These calculated values have been blurred a little, so none is exact

Compound & Space group & Case & Method & Remark & Result \\
\hline
C & Fd-3m & nearest-neighbor pair of O substituting for C and substitutional Al on the C sublattice & approximate HSE06 & - & E_C − ε(0/-1) 2.63 eV \\
2H-MoS2 & P63/mmc & substitutional N on the S site as a nearest neighbour of substitutional Cl on the S site & approximate HSE06 & - & depth of the 0/-1 level below the CBM 0.53 eV \\
β-Si3N4 & P63/m & C on the N site paired with a C_Si substitution & approximate HSE06 & - & charge transition level (+1/0) below the conduction band minimum 4.93 eV \\
wurtzite AlN & P63mc & V_N vacancy & approximate HSE06 & - & 0/-1 level below the conduction band minimum 0.56 eV \\
wurtzite GaN & P63mc & Li occupying one Ga site next to substitutional As on the N site & approximate HSE06 & As_N–Li_Ga can rearrange into a lower defect & E_C − ε(-1/-2) 1.34 eV \\